| Formula | Symmetry | Case | Functional | Remark | Result |
|---|---|---|---|---|---|
| ordered ZnSiSb₀.₅As₁.₅ | C2 | P-for-Si substitution (P_Si) | an ML model of the study of a defect (r2SCAN, against HSE06's band edges) | further charges may be stable | mid-gap defect formation energy in the most favourable chemical-potential limit 1.6 eV |
| BaGa(YO₃)Cl₂ | P6₃/m | Ba monovacancy (V_Ba), at the chemical potential limit most favorable to the defect | ML-r2SCAN with HSE06 band edges | further charges may be stable | defect formation energy E^f for a mid-gap Fermi level 1.1 eV |
| RbZn₂(HPO₄)(PO₄) | P1̄ | S-for-O substitution (S_O), at the chemical potential limit most favorable to the defect | ML-r2SCAN with HSE06 band edges | further charges may be stable | defect formation energy E^f for a mid-gap Fermi level 1.4 eV |
| ordered BaTe₀.₃₇₅Se₂.₆₂₅S₄ | P3 | N-for-S substitution (N_S), at the chemical potential limit most favorable to the defect | ML-r2SCAN+rVV10 with HSE06 band edges | further charges may be stable | defect formation energy E^f for a mid-gap Fermi level 2.9 eV |
| P4ON6 | Pnnm | interstitial K, in the growth that favours it most | ML-r2SCAN with HSE06 band edges | further charges may be stable | defect formation energy E^f for a mid-gap Fermi level 3.1 eV |
| BiInS₃ | Pnma | Pb-for-Bi substitution (Pb_Bi), at the chemical potential limit most favorable to the defect | ML-r2SCAN+rVV10 with HSE06 band edges | further charges may be stable | defect formation energy E^f for a mid-gap Fermi level 0.4 eV |
| InTe | P63/mmc | Te vacancy, in the growth that favours it most | ML-r2SCAN+rVV10 with HSE06 band edges | further charges may be stable | defect formation energy E^f for a mid-gap Fermi level 1.4 eV |
| HgZn₂Te₃ | Cc | Zn-on-Hg antisite defect (Zn_Hg), at the chemical potential limit most favorable to the defect | ML-r2SCAN with HSE06 band edges | further charges may be stable | defect formation energy E^f for a mid-gap Fermi level 0.0 eV |
| Cu₂CdGeTeSe₃ | Cm | In-for-Cd substitution (In_Cd), at the chemical potential limit most favorable to the defect | ML-r2SCAN+rVV10 with HSE06 band edges | further charges may be stable | defect formation energy E^f for a mid-gap Fermi level 0.3 eV |
| germanium disulfide | Fdd2 | N-for-S substitution (N_S), at the chemical potential limit most favorable to the defect | ML-r2SCAN+rVV10 with HSE06 band edges | further charges may be stable | defect formation energy E^f for a mid-gap Fermi level 2.5 eV |
| InGa₂Sb₃ | Cc | Sn-for-In substitution (Sn_In), at the chemical potential limit most favorable to the defect | ML-r2SCAN+rVV10 with HSE06 band edges | further charges may be stable | defect formation energy E^f for a mid-gap Fermi level 0.3 eV |
| Pb₃MgS₄ | I4/mmm | Mn-for-Mg substitution (Mn_Mg), at the chemical potential limit most favorable to the defect | ML-r2SCAN+rVV10 with HSE06 band edges | further charges may be stable | defect formation energy E^f for a mid-gap Fermi level -0.1 eV |
| LuTa₃O₉ | P2₁/m | H interstitial defect (Hᵢ) | an ML model of the study of a defect (r2SCAN, against HSE06's band edges, with one trapped carrier's self-interaction removed) | further charges may be stable | mid-gap defect formation energy in the most favourable chemical-potential limit -0.2 eV |
| CaZnCdSb₂ | P31m | Ca monovacancy (V_Ca), at the chemical potential limit most favorable to the defect | ML-r2SCAN+rVV10 with HSE06 band edges | further charges may be stable | defect formation energy E^f for a mid-gap Fermi level 0.0 eV |
| Cu₂HfTe₃ | C2/m | Nb-for-Hf substitution (Nb_Hf), at the chemical potential limit most favorable to the defect | ML-r2SCAN with HSE06 band edges | further charges may be stable | defect formation energy E^f for a mid-gap Fermi level 0.9 eV |
| ZnAl10O16 | R3m | In on Zn's site, in the growth that favours it most | ML-r2SCAN with HSE06 band edges | further charges may be stable | defect formation energy E^f for a mid-gap Fermi level 0.4 eV |
| LiAlSn2As4 | Pc | Ga on Al's site | an ML model of the study of a defect (r2SCAN, against HSE06's band edges) | further charges may be stable | mid-gap defect formation energy in the most favourable chemical-potential limit 0.0 eV |
| BeSnF₆ | R3̄ | Sn-on-Be antisite defect (Sn_Be), at the chemical potential limit most favorable to the defect | ML-r2SCAN with HSE06 band edges | further charges may be stable | defect formation energy E^f for a mid-gap Fermi level -0.1 eV |
| silica | C2/c | Ag interstitial defect (Agᵢ) | an ML model of the study of a defect (r2SCAN, against HSE06's band edges) | further charges may be stable | mid-gap defect formation energy in the most favourable chemical-potential limit 2.7 eV |
| BaTiMoO₆ | P312 | Li-for-Ba substitution (Li_Ba), at the chemical potential limit most favorable to the defect | ML-r2SCAN with HSE06 band edges | further charges may be stable | defect formation energy E^f for a mid-gap Fermi level 1.7 eV |
| ordered Mg₀.₅Cd₀.₅TiO₃ | R3 | Cl-for-O substitution (Cl_O), at the chemical potential limit most favorable to the defect | ML-r2SCAN with HSE06 band edges | further charges may be stable | defect formation energy E^f for a mid-gap Fermi level 1.3 eV |
| Ag₂HgSnTe₃S | Cm | H interstitial defect (Hᵢ), at the chemical potential limit most favorable to the defect | ML-r2SCAN+rVV10 with HSE06 band edges | further charges may be stable | defect formation energy E^f for a mid-gap Fermi level 1.2 eV |
| TlZn3S2ClO4 | P-1 | Al on O's site, in the growth that favours it most | ML-r2SCAN+rVV10 with HSE06 band edges | further charges may be stable | defect formation energy E^f for a mid-gap Fermi level 5.8 eV |
| cubic zirconium tungstate | P2₁3 | Nb-for-W substitution (Nb_W), at the chemical potential limit most favorable to the defect | ML-r2SCAN with HSE06 band edges | further charges may be stable | defect formation energy E^f for a mid-gap Fermi level 1.2 eV |
| BaAl₄S₇ | Pmn2₁ | P-for-S substitution (P_S), at the chemical potential limit most favorable to the defect | ML-r2SCAN with HSE06 band edges | further charges may be stable | defect formation energy E^f for a mid-gap Fermi level 0.8 eV |
| Bi2ZnZrO6 | R3 | Ta on Zr's site, in the growth that favours it most | ML-r2SCAN with HSE06 band edges | further charges may be stable | defect formation energy E^f for a mid-gap Fermi level -0.2 eV |
| In2TeS2 | I41md | S vacancy, in the growth that favours it most | ML-r2SCAN+rVV10 with HSE06 band edges | further charges may be stable | defect formation energy E^f for a mid-gap Fermi level 1.2 eV |
| Cu₂ZnSnSeS₃ | P1 | Ge-for-S substitution (Ge_S), at the chemical potential limit most favorable to the defect | ML-r2SCAN with HSE06 band edges | further charges may be stable | defect formation energy E^f for a mid-gap Fermi level 2.1 eV |
| YBS₃O₁₂ | C2/c | H interstitial defect (Hᵢ), at the chemical potential limit most favorable to the defect | ML-r2SCAN with HSE06 band edges | further charges may be stable | defect formation energy E^f for a mid-gap Fermi level 1.7 eV |
| ordered Mg₀.₇₅Zn₀.₂₅O | P4̄3m | F-for-O substitution (F_O), at the chemical potential limit most favorable to the defect | ML-r2SCAN with HSE06 band edges | further charges may be stable | defect formation energy E^f for a mid-gap Fermi level -0.1 eV |
| ZnRu₂O₅ | Cmcm | Zn self-interstitial (Znᵢ), at the chemical potential limit most favorable to the defect | ML-r2SCAN with HSE06 band edges | further charges may be stable | defect formation energy E^f for a mid-gap Fermi level 1.3 eV |
| ordered Cd₀.₅Zn₀.₅Sb₂ | P4₁ | Cd-on-Zn antisite defect (Cd_Zn), at the chemical potential limit most favorable to the defect | ML-r2SCAN+rVV10 with HSE06 band edges | further charges may be stable | defect formation energy E^f for a mid-gap Fermi level 0.0 eV |